Surrogate-model predictions

Calculations on a complex of an interstitial vanadium atom and a C substitutional on O in α-quartz silicon(IV) oxide (P3₂21) with surrogate HSE06 hybrid DFT yield a binding energy Eb ((C(O)–vanadiumᵢ)× from C(O)′ + vanadiumᵢ•, positive = bound) of 3.78 eV.
With ML-HSE06, we obtain for the Ga_Zr-V_Zr complex in monoclinic ZrO2 (P21/c) a binding energy (positive if they attract) (Fermi level at the host's own trapped hole's level) of 1.14 eV.
Calculations on Ta on Al's site next to Zr on Al's site in alpha-Al2O3 with ML-HSE06 yield a E_B (neutral) of 1.52 eV.
Calculations on a complex of an extra, interstitial hydrogen atom and an extra, interstitial zinc atom in wurtzite ZnO with surrogate HSE06 yield a fixed-charge binding energy (q = +1) of -0.23 eV.